Estimated by a model fitted to DFT

[ML-HSE06] monoclinic HfO2 (space group P21/c), Si on Hf's site next to interstitial Co: E_bind (positive means attraction) for Si_Hf[0] + Co_i[2+] → (Si_Hf-Co_i)[2+] = 1.09 eV
[ML-predicted HSE06] gallium(III) nitride, titanium–zinc defect pair (TiGa–ZnGa): E_bind (positive means attraction) for Ti_Ga[+] + Zn_Ga[-] → (Ti_Ga-Zn_Ga)[0] = 0.62 eV
[ML-HSE06] ordered Hf0.5Zr0.5O2 (space group Pc, no. 7), potassium–yttrium defect pair (KZr–YHf), chemically ordered alloy (remark: shallow levels aren't counted): (+/2+) defect level above the top of the valence band = 0.42 eV
[ML-predicted r2SCAN] BN (space group F-43m), Cu migration by the interstitial mechanism, zinc-blende, charge 0: migration barrier = 0.77 eV